Neither calculated nor measured, every value below is a machine-learned model's estimate of what the named method would find. Some random noise has been added.

Here the relaxed interfacial work of separation for Ta(110) on rock salt-type HfC(001) with 1.00 ML of Mg between them (remark: not checked against measurements) is given by ML-estimated r2SCAN as 1.8 J/m².
Method: ML-estimated r2SCAN; property: relaxed work of separation (impurity left on the energetically preferred surface); structure: the interface between Pd(111) and polar orthorhombic hafnia-type HfO2(210) containing B at an areal density of 9.6 nm^-2 (remark: not checked against measurements); value: 1.6 J/m2.
For reference, the ML-estimated r2SCAN segregation energy per atom (most stable interface position minus a position inside the semiconductor) for a single Ni interstitial placed at the HfGe (FeB type)-on-SiGe(001) interface (remark: an idealized interface) is -2.1 eV.
Going by ML-estimated HSE06, the binding energy (separated minus paired, all defects neutral) for quartz-type GeO2 with the Ta interstitial sitting right next to one H atom in place of a host O atom should be 0.8 eV.
For a system consisting of Si with an extra Pd atom between lattice sites sitting right next to the F_i defect, the ML-estimated HSE06 binding energy (cost of moving the two defects far apart, all species neutral) is about 0.8 eV.
This section concerns a single C atom replacing Ge at the Ge(001) face beneath a layer of PdSi (remark: an idealized interface), whose interfacial segregation energy in ML-estimated r2SCAN is about -0.4 eV.
The value we adopt for the ML-estimated HSE06 association energy (energy released on pairing, with all species neutral) of Br substituting for Se with an interstitial Li atom as its nearest neighbour in bulk 2H-WSe2 is 0.39 eV.
[ML-estimated r2SCAN] The solute segregation energy (energy with the dopant at its preferred interface site less that with it in the semiconductor) for an interstitial C atom at the Zn/Ge(001) interface (remark: an idealized interface) is -2.6 eV.
The ML-estimated HSE06 prediction for the pair binding energy (energy of the isolated neutral defects minus that of the neutral pair) of a single Se atom replacing O and the C interstitial in adjacent positions in the monoclinic HfO2 lattice is -0.25 eV.
Result for the first-neighbour pair formed by the Se_Ge substitutional defect and F on a host lattice site in germanium (remark: all defects neutral), ML-estimated HSE06 level, pairwise binding energy: 1.9 eV.
Checked the ML-estimated HSE06 defect-pair binding energy (all species neutral, positive for attraction) for Hf substituting for Ge paired with the Zr_i defect at nearest-neighbour distance in Ge (Fd-3m) and got about 1.0 eV.
The entry for a substitutional P atom at the plane of contact between Ru and Si(111) (remark: an idealized interface) records the ML-estimated r2SCAN interfacial segregation energy (energy at the preferred interface site, taking the semiconductor interior as zero) as -0.7 eV.
For reference, the ML-estimated HSE06 pair binding energy (energy of the isolated neutral defects minus that of the neutral pair) for S on the As sublattice in the first coordination shell of substitutional Ni on the Ga site in In0.5Ga0.5As, with In and Ga in alternate (001) planes (the real alloy is mostly random) is about 0.61 eV.
For the first-neighbour pair formed by Hf at an interstitial site and P at a site normally held by Si in SiGe (F-43m), we find the ML-estimated HSE06 pair dissociation energy (energy needed to split the neutral pair into isolated neutral defects) to be 0.62 eV.
In this work, the binding energy for a single Pd atom replacing Ga directly beside a single Al atom replacing Ga in In0.5Ga0.5As, with In and Ga in alternate (001) planes (the real alloy is mostly random) (remark: all defects neutral) at the ML-estimated HSE06 level is 0.10 eV.
The ML-estimated HSE06 result for the pair binding energy (neutral charge states, negative if unbound) of a pair of adjacent defects in β-Si3N4 comprising the H_N substitutional defect and Fe substituting for Si is about 2.92 eV.
